ML-r2SCAN gives Ca7Y7Cd42Bi3Rh (Pmm2) (remark: probably metallic, and in good metals electrons carry most of the heat) a minimum lattice thermal conductivity of 0.473 W/(m K).

ML-r2SCAN predicts that YGd<sub>2</sub>C (P-3m1, no. 164) has a density of 6.64 g/cm³.

ML-r2SCAN predicts that Ge5ZrB5 (C2/m) has a resistivity times mean free path along worst axis of 59 ×10⁻¹⁶ Ω m².

ML-r2SCAN predicts that CuGa<sub>2</sub>Ti (P4/mmm, no. 123) has a resistivity times mean free path of 12.5 ×10⁻¹⁶ Ω m².

ML-r2SCAN gives Ag<sub>5</sub>Bi<sub>3</sub>Y<sub>2</sub> (Ibam, no. 72) a states at Fermi level of 0.219 per eV per atom.

ML-r2SCAN gives RhRu<sub>5</sub>Ga<sub>6</sub> (Immm, no. 71) an interband ε2 (5 eV) of 5.81.

ML-r2SCAN+rVV10 predicts that SnBaTe<sub>2</sub> (R-3m, no. 166) has an electron mass (in the ab plane) of 0.234 m_e.

ML-r2SCAN gives MnFe3Cu2Pt6 (Amm2) an absorption of a small sphere in water (400 to 700 nm) of 11.5 μm²/μm³.

ML-r2SCAN shifted to the HSE06 gap predicts that Ti<sub>3</sub>Ge<sub>2</sub>O<sub>10</sub> (Cmm2, no. 35) has a refractive index at 589 nm (along c) of 2.38.

ML-r2SCAN gives SrAgCuGa2 (Imm2) a permittivity at 633 nm (ε2) of 21.3.

ML-r2SCAN predicts that Ag2PbO2 (C2/c) has an electronic polarisability of 14.2 Å³ per formula unit.

ML-r2SCAN gives Nb4Mn15Sb (P4/mmm) an interband ε2 (1 eV) of 39.1.